Approximate values from a learned model for materials that may not exist (not first-principles results):

* hexagonal Ti2AlN(0001)/orthorhombic LaBO3(011): ML-r2SCAN+rVV10 (remark: this method failed a lab check) work of separation 1.19 J/m²